Estimates, from a fitted model

# ML-estimated bandgap [electron volts]; ML-estimated static dielectric constant ε(0); ML-estimated shear modulus [GPa]
EuYInCO6 | 2.81, 12.6, 48.8
Ca₃Li₅H₁₁ | 4.38, 11.8, 37.1
HgRb₄I₆ | 3.20, 6.3, 5.0
ZnNaAsO₄ (Pnma) | 4.45, 6.8, 23.7
MoSb0.23P3.77 (C2/c) | 0.26, 20.7, 95
Ca₇CuZr₀.₀₆Pt₁.₉₄O₁₂ | 1.98, 12.8, 53
LaNaO₃ | 4.13, 16.9, 35.2
BiGaTb₄S₉ | 2.03, 21.3, 31.8
MgCa₂Sb₂ | 1.12, 16.4, 24.5
Mn₃Sc₄Ca₂O₁₂ | 1.88, 19.2, 76
MnCuO3 | 1.26, 14.9, 64
AgFO₄ | 1.72, 6.8, 11.6
Cs₂Na₀.₉₄K₀.₀₆TiCl₆ | 2.33, 7.2, 10.7
NaBa₀.₄Cu₀.₆O₂ | 1.27, 10.9, 30.3
K3Au3C12N8 | 3.53, 5.7, 7.0
MnSi₂O₂N₂ | 4.40, 8.1, 76
YPd₀.₅Ni₀.₅Sb | 0.13, 19.3, 48.6
BeGa2O4 | 5.65, 10.4, 107
YIn₃S₆ | 1.27, 20.0, 27.4
C6S2O3F4 | 3.47, 3.69, 4.55
Co₃Li₄P₄H₁₈O₂₄ | 4.00, 6.5, 25.5
BiV₂HoO₈ (I4₁/amd) | 2.69, 22.3, 42.5
V₂PbNb₂O₁₁ | 1.99, 40.7, 37.1
Ir₆TaNaS₁₂ | 0.91, 15.5, 42.1